Ga4BaO7 [Pmn21], Cr dopant on a Ba site, at the chemical potential limit most favorable to the defect by ML-r2SCAN with HSE06 band edges (remark: further charges may be stable) -> defect formation energy E^f for a mid-gap Fermi level 2.07 eV
Y2SbF3 [P-3m1] by ML-r2SCAN+rVV10 -> B_0 80 GPa
AuGd3O6 [P-1] by ML-r²SCAN -> electron effective mass 1.87 m_0
W4CsO8 [I4/m], neutral O monovacancy, oxygen chemical potential at its upper limit by ML-r²SCAN -> E_f 5.19 eV
amorphous Ga0.7Zr0.3O1.65 on SiGe3 by ML-r2SCAN with hybrid band edges (remark: a learned potential made the glass; this method failed a lab check) -> electron tunneling barrier 0.82 eV
GaAs/Ga0.8125In0.1875As heterojunction, coherently strained to (001)-oriented InP by ML-HSE06 with spin–orbit coupling (remark: this method failed a lab check) -> barrier height for holes going from GaAs to In0.1875Ga0.8125As 0.06 eV
TiZrSr2O6 [Fm-3m], vacancy-mediated Sr self-diffusion, ion charge: 2, path: the easiest by ML-HSE06 on a learned potential's paths -> activation energy for migration 3.69 eV
MgLiKS2 [I-4m2] by ML-r²SCAN -> B_0 31.2 GPa
AgKTe [P4/nmm], F on Te's site by ML-r2SCAN+rVV10 with HSE06 band edges (remark: further charges may be stable) -> donor level (0/+) above E_v 0.93 eV
InB4O9H3 [P-1] by ML-r2SCAN+rVV10 -> formation energy -2.10 eV atom⁻¹
β-Ga1.25Al0.75O3/β-Y2O3 heterojunction, coherently strained to (001)-oriented β-Ga2O3 by an ML model of a dielectric-dependent hybrid with spin–orbit coupling (remark: this method failed a lab check) -> barrier height for holes going from β-Al0.75Ga1.25O3 to β-Y2O3 0.01 eV
HfCs4O4 [P21/c] by ML-vdW-DF3-opt2 -> estimated energy band gap 2.89 eV
AlNa3P3O9N [P213] by ML-r²SCAN -> high-frequency dielectric constant 2.40
(010)-oriented NbS2I2 surface [C2/m] by ML-r2SCAN+rVV10 -> surface formation energy 0.24 J m-2
YGa on InGaP2(001) by ML-r²SCAN -> interface energy -0.90 J m-2
monolayer SnO on Zn(10-10) by ML-r2SCAN+rVV10 with HSE06 band edges (remark: this method failed a lab check) -> electron barrier height 1.80 eV
Ca2Si2As3Sb [C2] by ML-r²SCAN -> average LTC at room temperature excluding isotope scattering, from r2SCAN Boltzmann transport calculations 1.24 W/(m K)
a-SiO2/(Ag,Zr)O_x/a-HfO2 (Ag:Zr = 75:25 in the interlayer) by ML-r²SCAN (remark: a learned potential made the glass; this method failed a lab check; the HfO2 is largely crystalline) -> ΔV_T -0.843 V
PaMgLiS4 [P21/c] by ML-r²SCAN -> B_0 59 GPa
VHf3I8OF3 [P-1] by ML-r²SCAN -> formation energy -1.99 eV atom⁻¹
I41md NbAs(001) on P4/ncc Sr3SiO5(110) by ML-r2SCAN+rVV10 with HSE06 band edges (remark: this method failed a lab check) -> electron barrier height 2.44 eV
Ru2Ir6Fe2VSc5 [P42/mnm] by ML-r²SCAN -> ħω_p 2.76 eV
InAs/In0.625Al0.375As on Al0.125Ga0.875Sb(001) by ML-HSE06 with spin–orbit coupling (remark: this method failed a lab check) -> barrier height for holes going from InAs to In0.625Al0.375As 0.06 eV
CuNbO2 [Pna21], F on O's site by ML-HSE06 (remark: further charges may be stable) -> donor level (0/+) above E_v 0.88 eV
UAgBr6 [P-31m] by ML-r2SCAN+rVV10 -> effective mass of holes 2.74 m_0
a-Si33.8Sr5.1O37.9N23.2 by ML-r²SCAN (remark: a learned potential made the glass) -> formation energy E_f -2.18 eV atom⁻¹
Sn3Pt4PdBa2 [P-4m2] by ML-r²SCAN -> ħω_p 3.96 eV
Tl2PdAs2Se5 [C2/c], neutral Se vacancy, Se-rich by ML-r²SCAN -> E_f 1.11 eV
TaNiLaSrO6 [C2] by ML-r2SCAN+U+rVV10 -> electron effective mass 5.4 m_0
(11-20)-oriented Ga6InNi6Fe surface [R-3m] by an ML model of the study of adsorption in HSE06+D4 (starting from r2SCAN+rVV10's structures) -> HSE06+D4 adsorption energy of oxygen 0.06 eV
Cu11Ga3Ti5Mg3 [P21/m] by ML-r²SCAN -> modulus of rigidity 53 GPa
(110)-oriented Tl3AsH6 surface [P42/m], from the bulk band edges by ML-r2SCAN+rVV10 -> VBM depth below vacuum 4.62 eV